Estimates for ideal, clean interfaces

orthorhombic RuSb₂ (110) grown on orthorhombic GdScO₃ (100); surrogate r2SCAN+rVV10; W_sep 0.69 J m⁻²
Al(001) on Ta2C(01−12) (anti-CdI2 structure); surrogate r2SCAN+rVV10 (remark: this method has passed no lab check, and failed one on pairs that react); W_sep 3.3 J m⁻²
cubic ScSe (100) grown on tetragonal Pb₂ZrTiO₆ (110) [perovskite (100)]; surrogate r2SCAN+rVV10 (remark: this method failed a lab check: work of separation); W_sep 0.9 J m⁻²
I41/amd Zr9S2(001) on Fm-3m NaF(100); surrogate r2SCAN+rVV10 (remark: this method failed a lab check: work of separation); W_sep 0.75 J m⁻²
Rh (001)/orthorhombic perovskite-structured CaTiO₃ (001) interface; surrogate r2SCAN+rVV10 (remark: this method failed a lab check: a work of adhesion's change between two substrates); W_sep 1.5 J m⁻²
Pm-3m LuPd(100) on P4/mmm MnIr(112); surrogate r2SCAN+rVV10; W_sep 3.73 J m⁻²
P-6m2 WN(10-10) on Fd-3m ZnGa2O4(110); surrogate r2SCAN+rVV10 (remark: this method failed a lab check: work of separation); W_sep 1.25 J m⁻²
tetragonal SrCu₂O₂ (100) grown on monoclinic ScAl₃N₄ (010) [wurtzite (11-20)]; surrogate r2SCAN+rVV10; W_sep 2.32 J m⁻²
P42/mnm GeO2(110) on I4/mmm Ba2ZrS4(110); surrogate r2SCAN+rVV10; W_sep 1.12 J m⁻²
tetragonal Nb₄O₅ (101) grown on tetragonal Zr₂Ni (101); surrogate r2SCAN+rVV10; W_sep 3.77 J m⁻²
W (100) (Im3̄m) grown on cubic NdSe (100); surrogate r2SCAN+rVV10; W_sep 2.36 J m⁻²
Be (0001)/TiSi₂ (010) (C49 type) interface; surrogate r2SCAN+rVV10 (remark: this method has passed no lab check, and failed one on pairs that react); W_sep 2.63 J m⁻²
Ir (111)/N-terminated δ-MoN-structured MoN (112̄0) interface; surrogate r2SCAN+rVV10 (remark: this method has passed no lab check, and failed one on pairs that react); W_sep 2.62 J m⁻²
Fm-3m Co(110) on I-42d ZnSiAs2(110); surrogate r2SCAN+rVV10 (remark: this method failed a lab check: work of separation); W_sep 2.52 J m⁻²
cubic FeRh (110) grown on cubic ZrO₂ (111); surrogate r2SCAN+rVV10 (remark: this method failed a lab check: work of separation); W_sep 1.43 J m⁻²
orthorhombic VB (010) grown on orthorhombic ZrSi₂ (021); surrogate r2SCAN+rVV10; W_sep 4.24 J m⁻²